Neural-network predictions.

Formula & Space group & System & Theory & Remark & Result \\
\hline
H-terminated diamond(001) contacted by LaC2 & - & - & ML-r2SCAN with HSE06 band edges & this method failed a lab check & electron Schottky barrier 3.62 eV \\
Sr2GaAlSe5 & Cmc21 & Tm on Sr's site & ML-r2SCAN+rVV10 with HSE06 band edges & further charges may be stable; 4f levels left out & E(+/0) - E_VBM 2.27 eV \\
AlGaN2(000-1) contacted by YZn & - & - & ML-r2SCAN with HSE06 band edges & this method failed a lab check & electron Schottky barrier 1.75 eV \\
C18H13Br3N2O & P-1 & - & ML-r2SCAN+rVV10 & - & E_form -0.02 eV per atom \\
a-SiBaAlON (29.6 at.% Si, 5.2 at.% Ba, 2.6 at.% Al, 50.6 at.% O and 11.9 at.% N) & - & - & ML-r2SCAN with HSE06's shift & a learned potential made the glass; this method failed a lab check & predicted Tauc gap 5.62 eV \\
amorphous silicon strontium aluminum oxide (Sr/(Si+Sr+Al) = 0.12, Al/(Si+Sr+Al) = 0.06) & - & - & ML-r2SCAN+rVV10 & a learned potential made the glass & mass density ρ_m 2.57 g/cm³ \\
GdCrO4 & I4122 & - & ML-r2SCAN+U and HSE06 & - & low-frequency dielectric constant 13.5 \\
SnLiNaO3 & C2/m & - & ML-r2SCAN & - & hole effective mass 4.3 m_0 \\